# Machine-learning estimates for real and hypothetical materials

When AlLa4Lu4N6Si(110) in I4/mmm, no. 139 is calculated with ML-RPBE, the energy of adsorption of CH3 (GGA-RPBE) is 0.31 eV.
When the (111) surface of RuPtZn6 in Fm-3m is calculated with ML-RPBE, the RPBE ΔE_ads(*S) is -0.95 eV.
We ran ML-DFT-r2SCAN on Bi2RuSr(121) in Immm, no. 71 and found that its E_ads(H) from r2SCAN is -0.38 eV.
We ran an ML model of the study of adsorption in HSE06 (starting from r²SCAN+rVV10's structures) on CaNb3O9RbSb2(001) in P4mm, no. 99 and found that its adsorption energy E_ads of S at the HSE06 level is -0.06 eV.
We ran ML-DFT-r2SCAN on the (0001) surface of LaC9 in P-62m and found that its E_ads(H) from r2SCAN is 0.08 eV.
We ran an ML model of the study of adsorption in HSE06+D4 (starting from r²SCAN's structures) on Al16Ga3In8Pd9(111) in Pm-3m, no. 221 and found that its HSE06+D4 adsorption energy of oxygen is -1.44 eV.
When GeLi2S4Zn(100) in I-4, no. 82 is calculated with ML-DFT-r2SCAN, the E_ads(H) from r2SCAN is 0.48 eV.
When BiGa4Ni3PdRh2(010) in Cmcm, no. 63 is calculated with ML-DFT-r2SCAN, the E_ads(F) from r2SCAN is 0.54 eV.
When the (101) surface of TbTa2Co2As3 in P-42m is calculated with ML-RPBE, the energy of adsorption of CO (GGA-RPBE) is -2.04 eV.
When AuNi2Sc(110) in Fm-3m, no. 225 is calculated with ML-RPBE, the RPBE ΔE_ads(*H) is -0.61 eV.
We ran an ML model of the study of adsorption in HSE06+D4 (starting from r²SCAN's structures) on Co2Ga3Zn(10-10) in P6/mmm, no. 191 and found that its HSE06+D4 adsorption energy of hydrogen is -0.53 eV.
When S2Te4Zr3(0001) in P3m1, no. 156 is calculated with ML-DFT-r2SCAN, the energy of adsorption of NH3 (r²SCAN meta-GGA) is -0.57 eV.
When Bi3Ir2N(20-1) in C2/c, no. 15 is calculated with ML-RPBE, the RPBE ΔE_ads(*Cl) is -0.62 eV.
We ran an ML model of the study of adsorption in HSE06+D4 (starting from r²SCAN's structures) on the (11-26) surface of Co3Te4 in R-3 and found that its HSE06+D4 adsorption energy of sulfur is 0.01 eV.
We ran ML-RPBE on AlMg3(110) in Cmcm, no. 63 and found that its energy of adsorption of OH (GGA-RPBE) is -1.38 eV.
When FePdTe(100) in P2_13, no. 198 is calculated with an ML model of the study of adsorption in HSE06+D4 (starting from r²SCAN's structures), the H2O adsorption energy (HSE06+D4) is -0.43 eV.
We ran ML-RPBE on MoSe4Tl2(11-21) in P-62m, no. 189 and found that its RPBE ΔE_ads(*H) is 0.38 eV.
When IrP6Rh(01-18) in R3m, no. 160 is calculated with ML-RPBE, the RPBE ΔE_ads(*S) is -0.51 eV.
We ran ML-RPBE on BiCa2O6Sb(0001) in R3, no. 146 and found that its RPBE ΔE_ads(*N) is 2.32 eV.
When BIr3MnSc(11-22) in P6/mmm, no. 191 is calculated with an ML model of the study of adsorption in HSE06 (starting from r²SCAN's structures), the energy of adsorption of H2O from the Heyd–Scuseria–Ernzerhof (HSE06) functional is -0.91 eV.
When the (11-1) facet of Ni3B (trinickel boride) in Cm, no. 8 is calculated with an ML model of the study of adsorption in HSE06+D4 (starting from r²SCAN's structures), the HSE06+D4 adsorption energy of hydrogen is -0.88 eV.
When AuSeSi4(102) in P4/mmm, no. 123 is calculated with ML-DFT-r2SCAN, the E_ads(O) from r2SCAN is -1.25 eV.
We ran ML-DFT-r2SCAN on Se2Ta9(010) in Pbam, no. 55 and found that its E_ads(F) from r2SCAN is -2.17 eV.
We ran ML-RPBE on AlPtTa2(001) in Immm, no. 71 and found that its RPBE ΔE_ads(*H) is -0.41 eV.
We ran ML-RPBE on ordered Ti2Si0.75Ge2.25Ni(102) in P4/mmm, no. 123 and found that its RPBE ΔE_ads(*O) is -1.54 eV.
When Cu3PTe4(110) in P-43m, no. 215 is calculated with ML-DFT-r2SCAN, the E_ads(H) from r2SCAN is -0.13 eV.
We ran an ML model of the study of adsorption in HSE06 (starting from r²SCAN's structures) on the (100) surface of NiCuP in F-43m and found that its adsorption energy E_ads of H at the HSE06 level is -0.32 eV.
We ran ML-RPBE on Co6CrGa(100) in P4/mmm, no. 123 and found that its RPBE ΔE_ads(*H) is -0.61 eV.
We ran ML-RPBE on C3NbTa2(105) in I4/mmm, no. 139 and found that its RPBE ΔE_ads(*N) is -0.05 eV.
We ran an ML model of the study of adsorption in HSE06 (starting from r²SCAN+rVV10's structures) on Cu4P3Sr(102) in P4/mmm, no. 123 and found that its adsorption energy E_ads of S at the HSE06 level is -0.88 eV.
We ran an ML model of the study of adsorption in HSE06 (starting from r²SCAN's structures) on Hf7N8(111) in P-1, no. 2 and found that its energy of adsorption of CO from the Heyd–Scuseria–Ernzerhof (HSE06) functional is -1.03 eV.
We ran ML-DFT-r2SCAN on CrGaMnNb(210) in F-43m, no. 216 and found that its E_ads(H) from r2SCAN is -0.90 eV.